Surrogate-model predictions for known or invented materials (not simulated directly)

When tetragonal As3HfMn2NaNi (I-4m2, #119) is calculated with ML-r2SCAN, the estimated VBM–CBM gap is 0.00 eV.